Surrogate-model predictions

1. monoclinic HfO2 in #14, Ba_Hf–Se_O: ML-hybrid DFT (HSE06) (remark: shallow levels aren't counted) E(2+/0) - E_VBM 2.06 eV
2. sapphire (Al2O3), Zr_Al–K_i: ML-predicted hybrid DFT (HSE06) (remark: shallow levels aren't counted) E(0/1-) - E_VBM 7.58 eV